# Approximate values from a learned model for known or invented materials (not calculations)

[ML-DFT (r2SCAN)] Mo5Ge3 (I4/mcm, no. 140) (remark: without LO-TO splitting): highest optical phonon frequency at Γ = 319 cm-1
[ML-DFT (r2SCAN)] C6H10N4O8S2Zn (P-1, no. 2) (remark: without LO-TO splitting): highest optical phonon frequency at Γ = 3690 cm-1
[ML-DFT (r2SCAN)] ScMn (C2/m) (remark: without LO-TO splitting): highest optical phonon frequency at Γ = 250 cm-1
[ML-DFT (r2SCAN)] Sr5Al31Pd6 (Aem2, no. 39) (remark: without LO-TO splitting): highest optical phonon frequency at Γ = 401 cm-1
[ML-DFT (r2SCAN)] CaZnSiO4 (Pnma) (remark: without LO-TO splitting): highest optical phonon frequency at Γ = 981 cm-1
[ML-DFT (r2SCAN)] TiMnCuAl (F-43m, no. 216) (remark: without LO-TO splitting): highest optical phonon frequency at Γ = 315 cm-1
[ML-r2SCAN+U] YCoB5O10 (P2_1/c, no. 14) (remark: without LO-TO splitting): highest optical phonon frequency at Γ = 1370 cm-1
[ML-r2SCAN+rVV10] Na2LaBiSe4 (P2/m, no. 10) (remark: without LO-TO splitting): highest optical phonon frequency at Γ = 190 cm-1
[ML-DFT (r2SCAN)] HoPO4 (C2/c, no. 15) (remark: without LO-TO splitting): highest optical phonon frequency at Γ = 1079 cm-1
[ML-DFT (r2SCAN)] AgLa2(CO3)3F (P-6m2) (remark: without LO-TO splitting): highest optical phonon frequency at Γ = 1516 cm-1
[ML-r2SCAN+U] NiV2O6·4H2O (C2/c, no. 15) (remark: without LO-TO splitting): highest optical phonon frequency at Γ = 3621 cm-1
[ML-r2SCANh] Ca4Bi8Se5O15 (C2/c, no. 15) (remark: without LO-TO splitting): highest optical phonon frequency at Γ = 665 cm-1
[ML-DFT (r2SCAN)] Ga4As3P (P-43m) (remark: without LO-TO splitting): highest optical phonon frequency at Γ = 334 cm-1
[ML-DFT (r2SCAN)] ZnUO4 (P2_1/c, no. 14) (remark: without LO-TO splitting): highest optical phonon frequency at Γ = 790 cm-1
[ML-DFT (r2SCAN)] ordered OsGa0.5Al1.5 (Amm2, no. 38) (remark: without LO-TO splitting): highest optical phonon frequency at Γ = 452 cm-1
[ML-r2SCAN+U] Ba2Fe2Zr4O13 (C2/m) (remark: without LO-TO splitting): highest optical phonon frequency at Γ = 767 cm-1
[ML-r2SCAN+rVV10] RbEuCl3 (Pm-3m, no. 221) (remark: without LO-TO splitting): highest optical phonon frequency at Γ = 248 cm-1
[ML-r2SCANh] Sr15PbIn16O40 (P1) (remark: without LO-TO splitting): highest optical phonon frequency at Γ = 639 cm-1
[ML-DFT (r2SCAN)] C8H8BrNO (P-1) (remark: without LO-TO splitting): highest optical phonon frequency at Γ = 3202 cm-1
[ML-DFT (r2SCAN)] MoP4WO16 (P2_1/c, no. 14) (remark: without LO-TO splitting): highest optical phonon frequency at Γ = 1327 cm-1
[ML-r2SCAN+rVV10] BaSrSiO4 (P21/m) (remark: without LO-TO splitting): highest optical phonon frequency at Γ = 938 cm-1
[ML-r2SCAN+U] NaNiPO4 (Pnma, no. 62) (remark: without LO-TO splitting): highest optical phonon frequency at Γ = 1138 cm-1
[ML-DFT (r2SCAN)] Rb2K2OAt2 (I4/mmm, no. 139) (remark: without LO-TO splitting): highest optical phonon frequency at Γ = 266 cm-1
[ML-r2SCANh] ordered Ca0.75Sr0.25O (P3_221, no. 154) (remark: without LO-TO splitting): highest optical phonon frequency at Γ = 531 cm-1